Approximate values: calculated results with some random noise added.

Checked the approximate r2SCAN rigid work of separation for IrRh in contact with a-Al2O3 (remark: a learned potential made the glass) and got about 1.65 J/m².
We consider the interface of GaAs grown on (110) germanium, for which the approximate r2SCAN CBM of GaAs relative to Ge is 0.1 eV.
The approximate dielectric-dependent hybrid with spin–orbit coupling functional places the VBM of BaZr0.25Ti0.75O3 relative to SrZr0.75Hf0.25O3 for the BaTi0.75Zr0.25O3/SrHf0.25Zr0.75O3 heterojunction on a (001) BaZr0.25Ti0.75O3 substrate at 0.64 eV.
Modelling a La substitutional on Al adjacent to a Zn substitutional on Al in corundum (aluminum(III) oxide) with approximate HSE06, one finds that the E_bind (> 0 is attractive) for EF at midgap is 0.20 eV.
In this work, the VBM of Ba3P4 relative to SmSI for Fdd2 Ba3P4(010) deposited on R-3m SmSI(0001) (remark: 4f levels left out) at the approximate r2SCAN+rVV10 with HSE06 band edges level is 2.02 eV.
With exchange and correlation described by approximate HSE06, the E_bind (> 0 is attractive) for neutral pair from neutral constituents for a B substitutional on Mg adjacent to a F substitutional on O in rock salt magnesium monoxide (remark: B_Mg–F_O can rearrange into a lower defect) is 1.13 eV.
With exchange and correlation described by approximate r2SCAN with HSE06 band edges, the Ec − EF at the interface for a TaCr2 contact to InP(100) (remark: this method failed its lab check) is about 0.92 eV.
[approximate HSE06] The energy of the Ga-site substitutional defect in the fourth atomic layer on the GaAs side, relative to the primary interface site for the Si-on-Al or Si-on-Ga substitutional defect at the interface of AlAs on (001) GaAs (1.56×10¹⁴ atoms/cm²) is about 0.00 eV.
The approximate r2SCAN+rVV10 with HSE06 band edges number for the CBM of SrTiO3 relative to AgInO2 of Pm-3m SrTiO3(110) deposited on R-3m AgInO2(01-12) is 0.82 eV.
For wide sample 10 of the Si0.5Ge0.5/amorphous Ti0.50(Si,Ge)0.50 interface with As in place of Si at site 2 of layer 3 (surrounded by 2 Ge and 2 Si), the change in n-type Schottky barrier height expected from approximate HSE06 with spin–orbit coupling is -0.32 eV.
The charge-state transition level (0/−) referenced to the VBM that approximate r2SCAN assigns to In on Zr's site in monoclinic ZrO2 (P21/c) is about -0.1 eV.
Evaluating the metastable charge-state transition level (3+/2+) under the CBM for a F substitutional on O adjacent to the O vacancy in alpha-tin(II) oxide (#129) with approximate HSE06 gives 0.41 eV.
